MgGeTeO6 (P312), Mg migration by the vacancy mechanism, charge: 3, path: the easiest; ML-HSE06 on a learned potential's paths; migration energy 2.26 eV